Surrogate-model predictions for known or invented materials (not calculations)

ML-r²SCAN predicts that Rh₂In₂Fe in C2/m has a formation energy of -0.29 eV per atom. ML-r²SCAN gives Y₇Zn₈B₇MoS₃₂ in C2/c (temperature: 300 K) an isotopically pure lattice thermal conductivity of 1.65 W/(m K). ML-r²SCAN+U predicts that Mg2MoVO6 in R3 (remark: without LO-TO splitting) has a highest zone-center phonon of 715 cm⁻¹. ML-r²SCAN+rVV10 gives a La₂Zr₂O₇(110) (Fd3̄m)/Ga₂S₃(010) (Cc) junction (remark: this method failed a lab check) a work of separation of 0.84 J/m². ML-HSE gives the Al_Ga defect in Y₃GaS₆ in Cmc2₁ (remark: further charges may be stable) a transition level above valence band (0/-1) of 3.00 eV. ML-r²SCAN+U gives Cs₂CeAgBr₆ in Fm3̄m an estimated band gap of 2.05 eV. ML-r²SCAN predicts that the V–Cu exchange defect in V₈Cu₇PdBr₂O₁₄ in R3 (charge: 0) has an energy to exchange two nearby atoms of 2.22 eV. ML-r²SCAN with HSE06's shift gives a-(SiO₂)₀.₈₅(HfO₂)₀.₁₅ (remark: a learned potential made the glass; this method failed a lab check) an estimated Tauc gap of 6.54 eV. ML-r²SCAN+rVV10 predicts that La₅Si₃ in P6₃/mcm has a bulk modulus of 52 GPa. ML-r²SCAN+rVV10 with HSE06 band edges predicts that the As_S defect in CsCuAl₂S₄ in Ima2 (remark: further charges may be stable) has a transition level above valence band (0/-1) of 1.53 eV. ML-HSE06 with spin–orbit coupling predicts that a MgS₀.₁₂₅Se₀.₈₇₅/InAs heterostructure on GaSb(001) (remark: this method failed a lab check) has an electron barrier from the first layer into the second of -1.34 eV. ML-r²SCAN predicts that CsGeF₅ in Imma has a hole mass of 11.2 m_e.